Estimated by a model fitted to DFT

Crystal & Functional & Remark & Result \\
\hline
Pnma ZrGe(110) deposited on Pm-3m ZrRh₃(100) & ML-estimated r²SCAN+rVV10 & - & work of separation (WoS) 4.3 J m⁻² \\
R-3m B₁₃C₂(0001) deposited on Pm-3m ZrIr₃(111) & ML-estimated r²SCAN+rVV10 & - & work of separation (WoS) 5.9 J m⁻² \\
CoAl(110) on C(001) (diamond structure) & ML-estimated r²SCAN+rVV10 & this method failed its lab check & interfacial cleavage energy 3.1 J m⁻² \\
P6₃/mmc Ta₃AlC₂(0001) deposited on Fm-3m NdSe(100) & ML-estimated r²SCAN+rVV10 & - & work of separation (WoS) 2.1 J m⁻² \\
Im-3m W(110) on Pna21 ZnCl2(010) & ML-estimated r²SCAN+rVV10 & this method failed a lab check: work of separation & work of separation (WoS) 1.4 J m⁻² \\
Immm Nb3B4(101) on Cmc21 K2Se3(110) & ML-estimated r²SCAN+rVV10 & this method failed a lab check: work of separation & work of separation (WoS) 2.3 J m⁻² \\
R-3 CaPdF₆(01-12) deposited on C2/m NiPS₃(001) & ML-estimated r²SCAN+rVV10 & - & work of separation (WoS) 0.3 J m⁻² \\
R-3m Sr₃V₂O₈(0001) deposited on R-3m GeSb₂Te₄(0001) & ML-estimated r²SCAN+rVV10 & - & work of separation (WoS) 0.3 J m⁻² \\
P6₃/mmc TiSe(10-10) deposited on Immm Na₂PtO₂(010) & ML-estimated r²SCAN+rVV10 & this method failed a lab check: work of separation & work of separation (WoS) 0.7 J m⁻² \\
Ag(001) in contact with ScPO₄(100) (zircon structure) & ML-estimated r²SCAN+rVV10 & this method failed a lab check: a work of adhesion's change between two substrates & interfacial cleavage energy 0.6 J m⁻² \\
R3m GeTe(11-20) deposited on Fdd2 Au₂O₃(010) & ML-estimated r²SCAN+rVV10 & - & work of separation (WoS) 1.8 J m⁻² \\
Pm-3m LuPd(110) deposited on P-62m Pd₂Si(10-10) & ML-estimated r²SCAN+rVV10 & - & work of separation (WoS) 3.3 J m⁻² \\
P6₃/mmc Dy(0001) deposited on Fm-3m ZrO₂(110) & ML-estimated r²SCAN+rVV10 & this method failed a lab check: work of separation & work of separation (WoS) 2.1 J m⁻² \\
I4/m Nb₅Se₄(100) deposited on Im-3m Nb(110) & ML-estimated r²SCAN+rVV10 & - & work of separation (WoS) 1.9 J m⁻² \\
Fm-3m TiN(100) deposited on P6₃/mmc InGaO₃(10-12) & ML-estimated r²SCAN+rVV10 & this method failed a lab check: work of separation & work of separation (WoS) 2.1 J m⁻² \\
I4/mcm Ni₂B(110) deposited on P4/nmm NdOBr(001) & ML-estimated r²SCAN+rVV10 & this method failed a lab check: work of separation & work of separation (WoS) 0.5 J m⁻² \\
Fm-3m ThN(100) deposited on Pm-3m TlCl(110) & ML-estimated r²SCAN+rVV10 & this method failed a lab check: work of separation & work of separation (WoS) 1.1 J m⁻² \\
Cmcm ScSi(010) deposited on P6₄22 TaSi₂(0001) & ML-estimated r²SCAN+rVV10 & - & work of separation (WoS) 3.2 J m⁻² \\
F-43m AlAs(111)A deposited on P-3m1 Mg₃Sb₂(0001) & ML-estimated r²SCAN+rVV10 & - & work of separation (WoS) 1.1 J m⁻² \\
Fd-3m Pd₁₃Te₃(111) deposited on Cmcm TaB(001) & ML-estimated r²SCAN+rVV10 & - & work of separation (WoS) 4.5 J m⁻² \\
Ibam V₆Si₅(110) deposited on I4/mmm WSi₂(001) & ML-estimated r²SCAN+rVV10 & - & work of separation (WoS) 3.6 J m⁻² \\
I-42d CuGaSe₂(101) deposited on Pnma SrY₂O₄(101) & ML-estimated r²SCAN+rVV10 & - & work of separation (WoS) 0.7 J m⁻² \\
R32 Ni₃Se₂(10-11) deposited on P-3m1 Ba₅Ta₄O₁₅(0001) & ML-estimated r²SCAN+rVV10 & this method failed a lab check: work of separation & work of separation (WoS) 0.4 J m⁻² \\
Im-3m W(100) on Cmcm BaPdS2(010) & ML-estimated r²SCAN+rVV10 & this method failed a lab check: work of separation & work of separation (WoS) 2.3 J m⁻² \\
I4/mcm W₂B(001) deposited on P6₃/mmc RhTe(10-10) & ML-estimated r²SCAN+rVV10 & - & work of separation (WoS) 3.6 J m⁻² \\
P6/mmm VB₂(10-11) deposited on Cmc2₁ Sr₂Nb₂O₇(010) & ML-estimated r²SCAN+rVV10 & this method failed a lab check: work of separation & work of separation (WoS) 0.7 J m⁻² \\
Pm-3m ZrRu(100) deposited on P6₃/mmc Dy(10-11) & ML-estimated r²SCAN+rVV10 & - & work of separation (WoS) 3.9 J m⁻² \\
Fd-3m LaRh₂(110) deposited on Fd-3m YIr₂(110) & ML-estimated r²SCAN+rVV10 & - & work of separation (WoS) 4.6 J m⁻² \\
Pm-3m CoGa(110) deposited on P2₁/c Ba₃As₁₄(010) & ML-estimated r²SCAN+rVV10 & this method failed a lab check: work of separation & work of separation (WoS) 1.3 J m⁻² \\
Cu3Au(111) on LaAlO3(11−20) (rhombohedral perovskite structure) & ML-estimated r²SCAN+rVV10 & this method failed a lab check: a work of adhesion's change between two substrates & interfacial cleavage energy 1.1 J m⁻² \\
P6₃/mmc SrAgP(0001) deposited on I4/mmm Bi₂O₂Se(101) & ML-estimated r²SCAN+rVV10 & - & work of separation (WoS) 1 J m⁻² \\
Pm-3m PdCu₃(100) deposited on Ibam Na₃AgO₂(001) & ML-estimated r²SCAN+rVV10 & this method failed a lab check: work of separation & work of separation (WoS) 0.9 J m⁻² \\